Estimates for ideal, clean interfaces

cubic ZrB$_{12}$ (110) with a hexagonal TaB$_{2}$ (10$\bar{1}$1) overlayer by ML-r²SCAN+rVV10 -> work of separation per unit area 2.97 J m-2
hexagonal BeO (0001)B with an orthorhombic PdF$_{4}$ (010) overlayer by ML-r²SCAN+rVV10 -> work of separation per unit area 1.69 J m-2
Fm-3m Cu(110) on Fm-3m CaF2(110) by ML-r²SCAN+rVV10 (remark: this method failed a lab check: work of separation) -> work of separation per unit area 0.61 J m-2
tetragonal La$_{2}$O$_{2}$Te (102) with a tetragonal Bi$_{2}$OS$_{2}$ (001) overlayer by ML-r²SCAN+rVV10 -> work of separation per unit area 0.63 J m-2
cubic Ca (111) with a tetragonal Mo$_{5}$Ge$_{3}$ (110) overlayer by ML-r²SCAN+rVV10 -> work of separation per unit area 2.31 J m-2
trigonal CaMg$_{2}$Bi$_{2}$ (0001) with a W (111) (Pm$\bar{3}$n) overlayer by ML-r²SCAN+rVV10 (remark: this method failed a lab check: work of separation) -> work of separation per unit area 2.6 J m-2
orthorhombic Hf$_{3}$AlN (010) with a cubic Ni$_{3}$Si (111) overlayer by ML-r²SCAN+rVV10 -> work of separation per unit area 4.54 J m-2
orthorhombic BeSiN$_{2}$ (010) with a cubic SnTe (110) overlayer by ML-r²SCAN+rVV10 -> work of separation per unit area 0.73 J m-2